{"formula": "La3CoTi3Sn2", "sg": "P-62m", "xc": "ML-r²SCAN", "interband ε2 at 1.25 eV": 26.6}